Learned estimates of DFT results for real and hypothetical materials (not first-principles results):

1. trigonal Sr3CoGa2O9 (P-3m1, trigonal): ML-r2SCAN+U plasma frequency 1.67 eV
2. cubic O2C (Fm-3m, cubic), point defect Sc_C: ML-DD-RSH-CAM (remark: further charges may be stable) transition level above valence band (+1/0) 4.17 eV
3. cubic Y2Se3 (Ia-3, cubic), V_Se migration, path: the easiest: ML-r2SCAN+rVV10 on a learned potential's paths migration barrier 1.28 eV
4. Au(001) on a zircon-type YVO4(110) substrate: ML-r2SCAN+rVV10 (remark: this method failed a lab check) work of separation 0.54 J/m²
5. MgZrO3 (R-3), (01-12) surface: an ML model of the study of adsorption in HSE06 (starting from r2SCAN's structures) adsorption energy of OH by HSE06 1.48 eV
6. high-temperature BaGeO3, point defect F_O: ML-HSE06 (remark: further charges may be stable) transition level above valence band (+1/0) 3.91 eV
7. tetragonal Hf3Te2(001) on a tetragonal CuGaSe2(103) substrate: ML-r2SCAN+rVV10 with HSE06 band edges (remark: this method failed a lab check) electron barrier 0.40 eV
8. orthorhombic MgGeN2(100) on a cubic MnO(100) substrate: ML-r2SCAN+rVV10 (remark: this method failed a lab check) work of separation 2.30 J/m²
9. tetragonal Ca3BN3 (P4/mmm, tetragonal): ML-DD-RSH-CAM estimated band gap 1.84 eV
10. hexagonal CaO (P6_3mc, hexagonal), V_Ca migration, ion charge: 2, path: the easiest: ML-r2SCAN on a learned potential's paths migration barrier 1.07 eV
11. orthorhombic NaSrAu2In2 (Pmn2_1, orthorhombic): ML-r²SCAN formation energy -0.56 eV/atom
12. rhombohedral Rh2Ni3 (R-3m, rhombohedral): ML-r²SCAN bulk modulus 233 GPa
13. tetragonal Nb2VAsN4 (P-42m, tetragonal): ML-HSE06 estimated band gap 0.00 eV
14. WSi2(110)/monolayer α-In2Se3 (tetrahedral In down) junction: ML-r2SCAN+rVV10 unrelaxed work of separation 1.67 J/m²
15. monoclinic Cr2TiPu4 (C2/m, monoclinic): ML-r2SCAN+rVV10 (remark: without LO-TO splitting) highest zone-center phonon frequency 217 cm-1
16. glassy B29N65Si6: ML-r²SCAN (remark: a learned potential made the glass) density 3.02 g/cm³
17. orthorhombic CoGaSn (Pnma, orthorhombic): ML-r²SCAN formation energy 0.02 eV/atom
18. triclinic MgVTeCO6 (P1, triclinic): ML-r2SCAN+U estimated band gap 1.59 eV
19. orthorhombic Cu3NiO3 (Cmcm, orthorhombic), (010) slab: ML-r²SCAN surface energy 0.67 J/m2
20. crystalline TiPtN2 on amorphous ZrO2: ML-r²SCAN (remark: a learned potential made the glass) unrelaxed work of separation 2.27 J/m²
21. Ba4GeAs4 (P-43n): ML-r2SCAN+rVV10 bulk modulus 40.9 GPa
22. orthorhombic RuSbAs (P2_12_12_1, orthorhombic), point defect V_Sb (q = 0), antimony chemical potential at its upper limit: ML-r2SCAN+rVV10 formation energy 3.65 eV
23. tetragonal AlSi3PC5 (P4/nmm, tetragonal), 300 K: ML-r²SCAN isotopically pure lattice thermal conductivity 129 W/(m K)
24. monoclinic ordered Sc0.25Al0.75N (Cm, monoclinic), point defect Sc_i: ML-r2SCAN with HSE06 band edges (remark: further charges may be stable) transition level above valence band (+1/0) 4.18 eV